Machine-learning estimates, not calculations

{"formula": "Ca₄Al₆O₁₃(100) (I4̄3m)/Ca₂PI(101̄4) (R3̄m)", "xc": "ML-r²SCAN+rVV10", "ideal work of separation [J m⁻²]": 1.18}
{"formula": "Pmmn Cu3Al(100) on R-3m RbLuS2(10-14)", "xc": "ML-r²SCAN+rVV10", "remark": "this method failed a lab check: work of separation", "ideal work of separation [J m⁻²]": 0.7}
{"formula": "BaO(100) (Fm3̄m)/SrMoO₄(001) (I4₁/a)", "xc": "ML-r²SCAN+rVV10", "ideal work of separation [J m⁻²]": 0.68}
{"formula": "W(100) (Pm3̄n)/TaO₂(100) (P4₂/mnm)", "xc": "ML-r²SCAN+rVV10", "ideal work of separation [J m⁻²]": 2.69}
{"formula": "Al(100) (Fm3̄m)/CuScS₂(112̄0) (P3m1)", "xc": "ML-r²SCAN+rVV10", "remark": "this method failed a lab check: work of separation", "ideal work of separation [J m⁻²]": 0.95}
{"formula": "TaN(112̄0) (P6̄m2)/TiGe₂(001) (Fddd)", "xc": "ML-r²SCAN+rVV10", "ideal work of separation [J m⁻²]": 3.29}
{"formula": "YGa₂(101̄1) (P6/mmm)/TiH₂(101) (I4/mmm)", "xc": "ML-r²SCAN+rVV10", "ideal work of separation [J m⁻²]": 1.96}
{"formula": "NbN(101̄0) (P6̄m2)/Mg₂SiO₄(101) (Pnma)", "xc": "ML-r²SCAN+rVV10", "remark": "this method failed a lab check: work of separation", "ideal work of separation [J m⁻²]": 1.35}
{"formula": "ScB₁₂(111) (Fm3̄m)/KNdTe₂(0001) (R3̄m)", "xc": "ML-r²SCAN+rVV10", "remark": "this method failed a lab check: work of separation", "ideal work of separation [J m⁻²]": 0.64}
{"formula": "Be(0001) (P6₃/mmc)/SrNiF₆(112̄0) (R3̄m)", "xc": "ML-r²SCAN+rVV10", "remark": "this method failed a lab check: work of separation", "ideal work of separation [J m⁻²]": 2.5}
{"formula": "TaNi₃(001) (Pmmn)/Co₂MnAl(100) (Fm3̄m)", "xc": "ML-r²SCAN+rVV10", "ideal work of separation [J m⁻²]": 4.5}
{"formula": "TaB₂(0001) (P6/mmm)/ScGe(111) (Cmcm)", "xc": "ML-r²SCAN+rVV10", "ideal work of separation [J m⁻²]": 3.71}
{"formula": "Er(101̄0) (P6₃/mmc)/YZn(111) (Pm3̄m)", "xc": "ML-r²SCAN+rVV10", "ideal work of separation [J m⁻²]": 2.5}
{"formula": "V₆C₅(0001) (P3₁12)/PtCoO₂(0001) (R3̄m)", "xc": "ML-r²SCAN+rVV10", "ideal work of separation [J m⁻²]": 6.72}
{"formula": "Pm-3m YPt3(100) on Fm-3m ThN(100)", "xc": "ML-r²SCAN+rVV10", "ideal work of separation [J m⁻²]": 3.67}
{"formula": "Ru₄Si₃(001) (Pnma)/NbAs(103) (I4₁md)", "xc": "ML-r²SCAN+rVV10", "ideal work of separation [J m⁻²]": 2.66}
{"formula": "SeO₂(100) (P4₂/mbc)/GaSe(0001) (P6̄m2)", "xc": "ML-r²SCAN+rVV10", "ideal work of separation [J m⁻²]": 0.19}
{"formula": "Pb(111) deposited on CaTiO₃(001)", "xc": "ML-r²SCAN+rVV10", "remark": "this method failed a lab check: a work of adhesion's change between two substrates", "ideal work of separation [J m⁻²]": 0.41}
{"formula": "CuAu(110) (P4/mmm)/WSi₂(110) (I4/mmm)", "xc": "ML-r²SCAN+rVV10", "ideal work of separation [J m⁻²]": 3.03}
{"formula": "Cu₃Au(111) deposited on HfN(001)", "xc": "ML-r²SCAN+rVV10", "remark": "this method has passed no lab check, and failed one on pairs that react", "ideal work of separation [J m⁻²]": 2.71}
{"formula": "Im-3m Na(100) on I4/mmm BaO2(110)", "xc": "ML-r²SCAN+rVV10", "remark": "this method failed a lab check: work of separation", "ideal work of separation [J m⁻²]": 0.44}
{"formula": "Nb₄AlC₃(0001) (P6₃/mmc)/Ti₂C(111) (Fd3̄m)", "xc": "ML-r²SCAN+rVV10", "ideal work of separation [J m⁻²]": 5.62}
{"formula": "Pt(001) on Al2SiO5(001) (andalusite structure)", "xc": "ML-r²SCAN+rVV10", "remark": "this method failed a lab check: a work of adhesion's change between two substrates", "ideal work of separation [J m⁻²]": 0.96}
{"formula": "V(100) (Im3̄m)/Co₂MnGa(110) (Fm3̄m)", "xc": "ML-r²SCAN+rVV10", "ideal work of separation [J m⁻²]": 4.52}
{"formula": "P63/mmc La(0001) on I41/amd LuPO4(110)", "xc": "ML-r²SCAN+rVV10", "remark": "this method failed a lab check: work of separation", "ideal work of separation [J m⁻²]": 1.07}
{"formula": "P-6m2 LiPd(10-10) on Pa-3 CoS2(100)", "xc": "ML-r²SCAN+rVV10", "ideal work of separation [J m⁻²]": 1.99}
{"formula": "RbI(110) (Fm3̄m)/Cs₂SnCl₆(110) (Fm3̄m)", "xc": "ML-r²SCAN+rVV10", "ideal work of separation [J m⁻²]": 0.27}
{"formula": "TiAl(101) (P4/mmm)/ThO₂(110) (Fm3̄m)", "xc": "ML-r²SCAN+rVV10", "remark": "this method failed a lab check: work of separation", "ideal work of separation [J m⁻²]": 1.17}
{"formula": "YSe(100) (Fm3̄m)/CoS₂(100) (Pa3̄)", "xc": "ML-r²SCAN+rVV10", "ideal work of separation [J m⁻²]": 2.47}
{"formula": "Pm-3m Ni3Ge(111) on P-3m1 MgAl2C2(0001)", "xc": "ML-r²SCAN+rVV10", "remark": "this method failed a lab check: work of separation", "ideal work of separation [J m⁻²]": 2.4}
{"formula": "Ce(001) deposited on Li₂O(111)", "xc": "ML-r²SCAN+rVV10", "remark": "this method failed a lab check: a work of adhesion's change between two substrates", "ideal work of separation [J m⁻²]": 0.7}
{"formula": "NbGe₂(0001) (P6₂22)/ZrRh₃(111) (Pm3̄m)", "xc": "ML-r²SCAN+rVV10", "ideal work of separation [J m⁻²]": 4.43}